# Surrogate-model predictions for materials that may not exist

| formula | symmetry | theory | estimated band gap [eV] |
|---|---|---|---|
| W2Be3Si | P4332, #212 | ML-r²SCAN | 0.00 |
| Li6SrBr8 | Fm-3m | ML-r2SCAN+rVV10 | 5.49 |